Machine-learning estimates, not calculations

1. PbCl$_{2}$(001) with a Ni(100) overlayer: ML-r2SCAN+rVV10 (remark: this method failed a lab check: work of separation) work of separation 1.13 J/m²
2. IrSi(101) with a Mo(110) overlayer: ML-r2SCAN+rVV10 work of separation 4.48 J/m²
3. Ga$_{2}$AsP(100) [zincblende (110)] with a LaAsTe(001) overlayer: ML-r2SCAN+rVV10 work of separation 0.64 J/m²
4. V(110) deposited on WO$_{3}$(001): ML-r2SCAN+rVV10 (remark: this method failed a lab check: a work of adhesion's change between two substrates) work of separation 3.12 J/m²
5. TaSi$_{2}$(0001) with a Ta$_{2}$AlC(0001) overlayer: ML-r2SCAN+rVV10 work of separation 5.29 J/m²
6. YMg(110) with a Cr$_{5}$B$_{3}$(101) overlayer: ML-r2SCAN+rVV10 work of separation 3.76 J/m²
7. Pm-3m LaSn3(110) on P4/nmm CaHCl(001): ML-r2SCAN+rVV10 (remark: this method failed a lab check: work of separation) work of separation 0.3 J/m²
8. GaF$_{3}$(10-14) with a NbP(001) overlayer: ML-r2SCAN+rVV10 (remark: this method failed a lab check: work of separation) work of separation 2.39 J/m²
9. Ni(111) on TiAl-ended Ti3AlN(001) (antiperovskite structure): ML-r2SCAN+rVV10 (remark: this method has passed no lab check, and failed one on pairs that react) work of separation 4.18 J/m²
10. P63/mmc Ta3AlC2(0001) on Cmc21 Bi2SiO5(110): ML-r2SCAN+rVV10 (remark: this method failed a lab check: work of separation) work of separation 2.63 J/m²
11. RuB$_{2}$(110) with a TaNi$_{3}$(100) overlayer: ML-r2SCAN+rVV10 work of separation 4.66 J/m²
12. PrCd(111) with a fcc Co(110) overlayer: ML-r2SCAN+rVV10 work of separation 3.31 J/m²